Rough figures, taken from calculations and perturbed at random.

Checked the approximate HSE06 transition level below conduction band (0/-1) for Nb on Hf's site next to a vacancy of O in monoclinic HfO2 (P21/c) and got 0.7 eV.
Density functional theory with approximate HSE06 puts the top of the highest hop in which the guest moves for W migration by the vacancy mechanism in TiO2 (P42/mnm, rutile, on Ti's site, paired with a vacancy of Ti, charge -2) at about 1.81 eV.
System: the S–vacancy pair moving on the As sublattice in zinc-blende AlAs (2- charge state); functional: approximate r2SCAN; top of the highest hop in which the guest moves: about 2.35 eV.
Within approximate r2SCAN, the metastable transition level above valence band (+3/+2) for a La-for-Hf substitution adjacent to a N-for-O substitution in HfSiO4 (I41/amd, tetragonal) (remark: the host may rearrange around La_Hf–N_O(+3)) comes to about 0.64 eV.
The value we adopt for the approximate HSE06 shift of the band offsets (Al0.25Ga0.75N less GaN) of Te in place of N at the interface of Al0.25Ga0.75N on GaN(0001) (2.85×10¹⁴ per cm²) is about 0.11 eV.
Entry for In0.625Al0.1875Ga0.1875As/InP on InP(001): approximate HSE06+SOC electron barrier from the first layer into the second = 0.24 eV.
Our approximate r2SCAN+rVV10 with HSE06 band edges estimate of the electron barrier from the lower sheet into the upper for a bilayer with SnS2 on top of GeI2 is about -1.8 eV.
